Neural-network predictions for real and hypothetical materials.

With ML-r2SCAN, we obtain for La16Zr7ScNi16 (P4/mbm) an interband ε2 (3 eV) of 15.0.